{"formula": "monoclinic W5Mo4", "sg": "#12", "xc": "ML-r2SCAN", "solar energy absorption of an opaque layer [%]": 36}
{"formula": "hexagonal Ca2Mg6In3", "sg": "#189", "xc": "ML-r2SCAN", "D(EF) [per eV per atom]": 0.47}
{"formula": "orthorhombic SrZnGe2N4", "sg": "#63", "xc": "ML-r2SCAN", "hole polaron binding energy [meV]": 133}
{"formula": "MgAl2Se4", "sg": "I-4", "xc": "ML-r2SCAN and r2SCAN+rVV10", "wavenumber of the highest-lying longitudinal polar phonon [cm⁻¹]": 405}
{"formula": "monoclinic MgScCrGa3Pd6", "sg": "#8", "xc": "ML-r2SCAN", "remark": "probably metallic, and in good metals electrons carry most of the heat", "minimum phonon thermal conductivity [W/m-K]": 0.81}
{"formula": "Sc2SeS2", "sg": "Fddd", "case": "(001) surface, from the bulk band edges", "xc": "ML-r2SCAN+rVV10", "EA [eV]": 4.3}
{"formula": "AgDyO2", "sg": "Pnma", "xc": "ML-r2SCAN", "n-type DOS effective mass [m₀]": 0.6}
{"formula": "monoclinic Ba2La2Pd", "sg": "#15", "xc": "ML-r2SCAN", "ε″ (interband, 1.25 eV)": 26}
{"formula": "TiVNbZn", "sg": "P4mm", "xc": "ML-r2SCAN", "ε″ (interband, 1.25 eV)": 32}
{"formula": "monoclinic CuInCeS3", "sg": "#11", "xc": "ML-HSE06", "estimated Eg^SOC [eV]": 0.9}
{"formula": "glassy yttrium-zirconium-copper (42 at.% Y, 30 at.% Zr and 28 at.% Cu)", "xc": "ML-r2SCAN", "remark": "a learned potential made the glass", "⟨CN⟩": 12}
{"formula": "Zn10Sn6N", "sg": "P-1", "xc": "ML-r2SCAN", "ε″ (interband, 0.5 eV)": 95}
{"formula": "film of I4/mmm Gd2BiO2(103) on C2/m Ga4GeO8(001)", "xc": "ML-r2SCAN+rVV10 with HSE06 band edges", "remark": "this method failed a lab check; 4f levels left out", "hole injection barrier [eV]": 3.8}
{"formula": "tetragonal Ag2BeSiSe4", "sg": "#82", "xc": "ML-r2SCAN+rVV10 and r2SCAN", "electron polaron mass [m₀]": 0.18}
{"formula": "orthorhombic Mg3ZnP3Pd2Au6", "sg": "#63", "xc": "ML-r2SCAN", "resistivity–mean free path product (ρλ) [×10⁻¹⁶ Ω m²]": 21}
{"formula": "triclinic Rb3In2Se4", "sg": "#1", "xc": "ML-r2SCAN+rVV10", "ρ [g/cm³]": 4.2}
{"formula": "triclinic K5Mo4AsO16", "sg": "#2", "xc": "ML-r2SCAN", "splitting between the top valence band and the next same-spin band [eV]": 0.03}
{"formula": "trigonal Si3TeS2", "sg": "#156", "xc": "ML-r2SCAN", "imaginary part of the dielectric constant at a wavelength of 633 nm": 22}
{"formula": "P14.8Hf10.8Ta4.5O69.9 glass", "xc": "ML-r2SCAN with HSE06's shift", "remark": "a learned potential made the glass; this method failed a lab check", "n at 633 nm": 1.76}
{"formula": "AuSe2F", "sg": "Cm", "xc": "ML-r2SCAN+rVV10", "reflectance at 633 nm [%]": 44}
{"formula": "Ir2O2Te3", "sg": "C2/c", "xc": "ML-r2SCAN", "D(EF) [per eV per atom]": 0.23}
{"formula": "monoclinic Na3LiCa2H8", "sg": "#4", "case": "at 300 K", "xc": "ML-r2SCAN", "median vg of heat-carrying phonons [km s⁻¹]": 3.2}
{"formula": "rhombohedral CsZn2(AlO3)Cl2", "sg": "#155", "case": "at 300 K", "xc": "ML-r2SCAN", "phonon frequency below which 90% of the heat is carried [cm⁻¹]": 219}
{"formula": "orthorhombic CsZnNbO4", "sg": "#49", "xc": "ML-r2SCAN with spin–orbit coupling", "r²SCAN energy gap with spin-orbit interaction [eV]": 4.7}
{"formula": "hexagonal SrIr2Ge", "sg": "#194", "xc": "ML-r2SCAN", "ε″ (interband, 0.5 eV)": 51}
{"formula": "monoclinic PdCu3As", "sg": "#11", "xc": "ML-r2SCAN", "B/G": 4.4}
{"formula": "triclinic PtVF6", "sg": "#2", "case": "at 300 K", "xc": "ML-r2SCAN", "volumetric heat capacity at constant volume [MJ/(m³ K)]": 2.7}
{"formula": "MnRhGa2", "sg": "P4/mmm", "xc": "ML-r2SCAN", "mean atomic volume [Å³/atom]": 14}
{"formula": "tetragonal B5CN4", "sg": "#119", "case": "(001) facet", "xc": "ML-r2SCAN", "direction-averaged surface stress (tensile positive) [N/m]": 1.1}
{"formula": "orthorhombic Dy3SiTe4S4", "sg": "#42", "xc": "ML-r2SCAN shifted to the HSE06 gap", "photon energy at which the direct absorption coefficient reaches 10 μm⁻¹ [eV]": 1.9}
{"formula": "tetragonal LiRuO4", "sg": "#119", "xc": "ML-r2SCAN", "E(lowest non-FM order) − E(FM) [meV per magnetic atom]": -2}
{"formula": "CrGe2Al5", "sg": "I4/mmm", "xc": "ML-r2SCAN", "normalized volume derivative of the magnetic moment, (V/M)(dM/dV)": 1.5}